| crystal | symmetry | functional | r2SCAN-calculated average linear thermal expansivity at room temperature [ppm/K] |
|---|---|---|---|
| TbIr2Si2 | I4/mmm | ML-r2SCAN, quasi-harmonic to first order | 7.3 |